Machine-learning estimates, not calculations

Formula; Symmetry; Case; Method; Result
cubic BN; -; Zn in place of one B atom next to an O interstitial; ML-HSE06; defect-pair binding energy for Zn_B(-1) + O_i(-2) → Zn_B–O_i(-3) -0.62 eV
HfO2; Pca21; nearest-neighbour configuration of the Lu-on-Hf substitution and Sn occupying one Hf site; surrogate HSE06; binding energy of the complex formed via Lu_Hf(-1) + Sn_Hf(0) → Lu_Hf–Sn_Hf(-1) 0.06 eV
zinc-blende GaAs; -; P on As's site next to interstitial Li; ML-predicted HSE06; defect-pair binding energy for P_As(0) + Li_i(+1) → P_As–Li_i(+1) -0.07 eV
3C-SiC; -; S on the C sublattice in the first coordination shell of the Cl interstitial; ML-estimated HSE06; binding energy (attraction positive) for S_C(+2) + Cl_i(+1) → S_C–Cl_i(+3) -1.2 eV
alpha-quartz GeO2; P3121; complex of copper at a germanium site and titanium replacing a germanium atom; ML-predicted HSE06; neutral complex dissociation energy 0.58 eV
θ-Al2O3; -; complex of magnesium substituting for aluminum and yttrium at an aluminum site; ML-estimated HSE06; stabilization energy of the pair in Mg_Al(0) + Y_Al(+1) → Mg_Al–Y_Al(+1) 0.36 eV
wurtzite AlN; P63mc; Ag substituting for Al directly beside the Al vacancy; ML-estimated HSE06; neutral binding energy 1.41 eV
beta-Si3N4; P63/m; Sb at a site normally held by Si and Ca at a site normally held by Si on neighbouring sites; estimated HSE06; Fermi-level-dependent binding energy at mid-gap 1.22 eV
β-Ga2O3; C2/m; Y_Ga-Ga_i complex; ML-predicted HSE06; complex binding energy for total charge +3 0.31 eV
bixbyite Sc2O3; -; Fe atom at an interstitial site next to an extra, interstitial Sc atom; surrogate HSE06; fixed-charge binding energy (q = -1) 1.15 eV
wurtzite GaN; P63mc; complex of a N vacancy and a K_i interstitial; surrogate HSE06; pair binding energy (v_N(0) + K_i(+1) → v_N–K_i(+1)) 0.69 eV
monoclinic ZrO2; -; one Cu atom in place of a host Zr atom with the Al_Zr substitutional defect as its nearest neighbour; ML-predicted HSE06; binding energy of the -4 complex -0.03 eV
wurtzite BeO; -; substitutional Nb on the Be sublattice next to a Se atom occupying an O site; surrogate HSE06; binding energy (Fermi level at the valence band's top) -2.02 eV
germanium; -; nearest-neighbour configuration of the Cr_i defect and P substituting for Ge; ML-predicted HSE06; complex binding energy for total charge +2 -0.19 eV
2H-WS2; -; Hf_W-O_S complex; surrogate HSE06; binding energy (positive if they attract) (between neutral defects) 0.6 eV
bulk 2H-MoS2; -; La on Mo's site next to a vacancy of S; surrogate HSE06; binding energy (Fermi level at the conduction band's bottom) 0.24 eV